Machine-learning estimates, not calculations

When La on Hf's site next to interstitial F in o-HfO2 in Pca21 is calculated with ML-estimated HSE06, the reaction energy gain for La_Hf(-1) + F_i(-1) → La_Hf–F_i(-2) is 0.47 eV.
When a complex of the Ga vacancy and a Ga vacancy in zinc-blende GaP is calculated with ML-HSE06, the binding energy (positive if they attract) (v_Ga(-1) + v_Ga(-1) → v_Ga–v_Ga(-2)) is 0.86 eV.